Estimated by a model fitted to DFT

Compound  Functional  Remark  Work of separation [J/m^2]
Zr(10$\bar{1}$0)/CdSiAs$_{2}$(110)  ML-r2SCAN+rVV10  this method failed a lab check: work of separation  2.69